According to ML-r2SCAN+rVV10, hexagonal La₅AgBi₃ (space group P6̄2m) has a D_calc of 8.20 g/cm^3.